- Zr3RhTi2Zn3 (P-62m): ML-r2SCAN modulus of elasticity in shear 46.9 GPa
- amorphous Ge–Sb–Se (26 at.% Ge, 36 at.% Sb and 38 at.% Se): ML-r2SCAN+rVV10 (remark: a learned potential made the glass) elastic modulus 29.0 GPa